| Formula | Symmetry | Functional | mh [m_0] |
|---|---|---|---|
| Cs2SiAs2 | Ibam, orthorhombic | ML-r2SCAN+rVV10 | 0.83 |